Throughout this document, values are a machine-learned model's estimates of what the named functional would produce, not calculations or measurements. Some random noise has been added.

Question: For W (110) bonded to rock salt-structured NbC (110) with 2.4 O atoms per square nanometre in between (remark: this method has passed no lab check, and failed one on pairs that react), what is the relaxed separation work (lower of the values for leaving the impurity on the film or on the substrate) in surrogate r2SCAN+rVV10? Answer: about 4.0 J/m^2.
Here the impurity-modified work of separation for an overlayer of In (101) on rutile-structured RuO₂ (110) with 4.1 atoms of O per square nanometre at the buried interface (remark: not checked against measurements) is given by surrogate r²SCAN as about 2.1 J/m^2.
With exchange and correlation described by surrogate r²SCAN, the relaxed work of separation for an interface holding 8.2 Cl atoms per square nanometre between Re (0001) and ζ-Fe2N-structured Mo₂C (111) (remark: not checked against measurements) is 0.40 J/m^2.
The surrogate r²SCAN prediction for the relaxed film-substrate work of separation of the Cu (111)/SrO-terminated cubic perovskite-structured SrTiO₃ (001) interface with a sheet density of 6.6e14 O atoms per cm² (remark: not checked against measurements) is 1.0 J/m^2.
For GeO₂ (110) (rutile type) covered first with 12.6 atoms/nm² of C and then with Pt (111) (remark: not checked against measurements), the relaxed work of separation expected from surrogate r²SCAN is about 0.5 J/m^2.
For an interface holding Cr at an areal density of 2.4 nm^-2 between TiN (001) and molybdenum disilicide-structured MoSi₂ (001) (remark: this method has passed no lab check, and failed one on pairs that react), we find the surrogate r2SCAN+rVV10 work of separation to be about 2.5 J/m^2.
For reference, the surrogate r²SCAN film-substrate work of separation (including relaxation, with the impurity remaining on the surface where it is more stable) for a film of RuAl (110) on CrB-structured NbB (111) with 4.9 atoms of O per square nanometre at the interface (remark: not checked against measurements) is 2.7 J/m^2.
With surrogate r2SCAN+rVV10, the relaxed adhesion energy (work per area to split the interface, minimized over which surface keeps the impurity) for the interface between Al (111) and C40-structured TaSi₂ (112̄1) containing 5.2e14 C atoms per square centimetre (remark: this method has passed no lab check, and failed one on pairs that react) is about 2.2 J/m^2.
What does surrogate r2SCAN+rVV10 give for the work of separation of Ru (0001) deposited over 4.1 atoms/nm² of Ti on HfO₂ (111) (baddeleyite type) (remark: this method failed a lab check: a work of adhesion's change between two substrates)? 1.8 J/m^2.
